Q: What does ML-r2SCAN give for cubic Co₃GeB(100) (space group Pm3̄m, #221)?
A: The surface energy is 1.62 J/m².

Task: estimate the ML-r2SCAN+rVV10 result for monoclinic Tl₃Ga₂Sb₃Se₉(100) (space group C2, #5).
Answer: surface energy 0.27 J/m²

Q: What does ML-r2SCAN give for monoclinic LiBaGa₃N₄(111) (space group P2/m, #10)?
A: The surface energy is 0.90 J/m².

Task: estimate the ML-r2SCAN+rVV10 result for monoclinic Bi₂MoO₆(001) (space group C2, #5).
Answer: surface energy 0.63 J/m²

Q: What does ML-r2SCAN give for the (101) surface of BaAuZn2Al (space group I4mm)?
A: The surface energy is 0.81 J/m².

Task: estimate the ML-r2SCAN result for the (010) surface of Bi2In (space group Cmmm).
Answer: surface energy 0.26 J/m²

Task: estimate the ML-r2SCAN result for monoclinic NaBiMgWO₆(110) (space group C2/m, #12).
Answer: surface energy 0.57 J/m²

Q: What does ML-r2SCAN give for the (11-20) surface of Fe3Ir2 (space group R-3m)?
A: The surface energy is 2.46 J/m².